Machine-learning estimates for materials that may not exist.

crystal & functional & remark & E$_c$ − E$_F$ at the interface [eV] \\
\hline
Fm-3m DyH2(111) on P42/mnm ZnSb2O6(100) & ML-r²SCAN+rVV10 with HSE06 band edges & this method failed a lab check; 4f levels left out & -0.58 \\
film of AuSn(10$\bar{1}$0) on BaSe(100) & ML-r²SCAN+rVV10 with HSE06 band edges & this method failed a lab check & 0.96 \\
film of RuO$_2$(100) on BaS(100) & ML-r²SCAN+rVV10 with HSE06 band edges & this method failed a lab check & 1.92 \\
film of TiB$_2$(10$\bar{1}$1) on K$_2$PtS$_2$(011) & ML-r²SCAN+rVV10 with HSE06 band edges & this method failed a lab check & 0.73 \\
film of Rh(110) on As$_2$Se$_3$(010), coincidence cell 2 & ML-r²SCAN+rVV10 with HSE06 band edges & this method failed a lab check & 1.24 \\
film of Cr(100) on AlAs(100), coincidence cell 2 & ML-r²SCAN+rVV10 with HSE06 band edges & this method failed a lab check & 1.11 \\
film of WSi$_2$(001) on SnO$_2$(100) & ML-r²SCAN+rVV10 with HSE06 band edges & this method failed a lab check & -0.42 \\
Im-3m Fe(111) on Fm-3m Li2S(111) & ML-r²SCAN+rVV10 with HSE06 band edges & this method failed a lab check & 1.15 \\
film of Al(100) on LaSF(001) & ML-r²SCAN+rVV10 with HSE06 band edges & this method failed a lab check & -0.23 \\
film of TaTe$_2$(20$\bar{1}$) on Ge(111) & ML-r²SCAN+rVV10 with HSE06 band edges & this method failed a lab check & 0.59 \\
film of Nb$_2$GaC(0001) on Bi$_2$Te$_3$(0001) & ML-r²SCAN+rVV10 with HSE06 band edges & this method failed a lab check & -0.70 \\
film of Sc$_3$InN(111) on TiS$_2$(0001) & ML-r²SCAN+rVV10 with HSE06 band edges & this method failed a lab check & 0.22 \\
film of TaGe$_2$(10$\bar{1}$1) on InAs(110), coincidence cell 2 & ML-r²SCAN+rVV10 with HSE06 band edges & this method failed a lab check & -0.38 \\
film of ThIr$_5$(10$\bar{1}$0) on SnO$_2$(100) & ML-r²SCAN+rVV10 with HSE06 band edges & this method failed a lab check & -0.47 \\
film of W$_2$C(101) on 4H SiC(10$\bar{1}$0) & ML-r²SCAN+rVV10 with HSE06 band edges & this method failed a lab check & 1.67 \\
I41/amd YSi2(001) on Fm-3m MgSe(100) & ML-r²SCAN+rVV10 with HSE06 band edges & this method failed a lab check & 1.14 \\